Estimates from a network trained on simulations for possibly hypothetical materials

We ran ML-r2SCAN meta-GGA on TmNb3GeS8 (space group P63/mmc) and found that its density is 4.84 g/cm³.

We ran ML-r2SCAN shifted to the HSE06 gap on LaNbO$_{6}$Ti (space group P312) and found that its birefringence at 589 nm is 0.116.

When As$_{2}$Cd$_{3}$S$_{8}$ (space group P$\bar{4}$n2) (at 300 K) is calculated with ML-r2SCAN meta-GGA, the isochoric heat capacity is 1.47 MJ/(m³ K).

We ran ML-r2SCAN+rVV10 with HSE06 band edges on Pmc21 AlGaN2(100) [wurtzite (11-20)] on Pnnm FeAs2(010) and found that its conduction offset (film less substrate) is 1.45 eV.

We ran ML-r2SCAN+rVV10 on Au2RhTe6 (space group P-31m) and found that its interband ε2 (1.5 eV) is 37.5.

When BGe$_{2}$N$_{14}$Ti$_{14}$ (space group P222) is calculated with ML-r2SCAN meta-GGA, the elastic constant (C11) is 509 GPa.

When AgPd$_{6}$Sc (space group P4/mmm) is calculated with ML-r2SCAN meta-GGA, the permittivity at 633 nm (ε2) is 19.7.

When Au$_{2}$MgPt$_{2}$Zn$_{2}$ (space group C2/m) is calculated with ML-r2SCAN meta-GGA, the reflectance (550 nm) is 59.9 %.

We ran ML-r2SCAN meta-GGA on AsHf$_{4}$Sn (space group P4/mcc) and found that its interband ε2 (3 eV) is 14.0.

When CsKAg2Br4 (space group I222) is calculated with ML-r2SCAN+rVV10 shifted to the HSE06 gap, the estimated onset above band gap is 1.137 eV.

We ran ML-r2SCAN+U on CoO$_{6}$PtSr$_{2}$ (space group P4/mmm) and found that its density is 7.24 g/cm³.

We ran ML-r2SCAN meta-GGA on La$_{3}$Mg$_{4}$V$_{4}$ (space group Immm) and found that its permittivity at 633 nm (ε1) is -5.4.

When GaSiU$_{2}$ (space group P2$_{1}$/m) is calculated with ML-r2SCAN meta-GGA, the elastic constant (C33) is 142 GPa.

When BiTeS (space group C2/m) is calculated with ML-r2SCAN shifted to the HSE06 gap+SOC, the refractive index at long wavelengths is 4.35.

We ran ML-r2SCAN meta-GGA on BaCaInSr (space group P$\bar{6}$m2) and found that its interband ε2 (1.25 eV) is 24.1.

When BeSc2Te4 (space group I-4) is calculated with ML-r2SCAN+rVV10, the vibrational free energy (298 K) is -33 meV/atom.

We ran ML-HSE06+SOC on the Ga$_{0.1875}$In$_{0.8125}$As/AlAs$_{0.3125}$P$_{0.375}$Sb$_{0.3125}$ heterojunction, (001) orientation, at the in-plane lattice constant of In$_{0.75}$Al$_{0.25}$As and found that its estimated first layer's gap is 0.387 eV.

We ran ML-r2SCAN meta-GGA on SrAsSe2 (space group Cmcm) and found that its interband ε2 (0.75 eV) is 3.56.

We ran ML-HSE06 hybrid DFT on Y2SiO5 (space group I41/amd) and found that its birefringence is 0.020.

When Fm-3m Au(111) on I41md NbP(001), fit 2 is calculated with ML-r2SCAN+rVV10, the contact potential is 1.03 eV.

We ran ML-r2SCAN meta-GGA on Hf3Sc3Al4Si2Pt12 (space group P4/nmm) and found that its states at Fermi level is 0.326 per eV per atom.

We ran ML-r2SCAN+rVV10 on B$_{2}$PSb (space group I$\bar{4}$2d) and found that its hole mass (in the ab plane) is 0.288 m_e.

When Hg$_{2}$O$_{7}$V$_{2}$ (space group Fd$\bar{3}$m) is calculated with ML-r2SCAN meta-GGA, the hole polaron binding is 128 meV.

When (PH4)2BeF4 (space group Pnma) is calculated with ML-r2SCAN+rVV10 shifted to the HSE06 gap, the onset of direct absorption at 1 per μm is 8.63 eV.